ML-r²SCAN gives PdZn(101) [No. 62] a work function of 4.6 eV.